Estimates, from a fitted model

Each compound, then its ML-estimated zero-frequency dielectric constant
Gd2NiO4 | 22.5
FeLaS3 | 25.1
I4O12RbY | 11.2
NdO12Sr3Ta3 | 28.1
NaHg3SbO6 | 12.4
Er2EuMnO5 | 17.5
Cs0.75Rb0.25F | 7.9
P2RbS7Sc | 9.4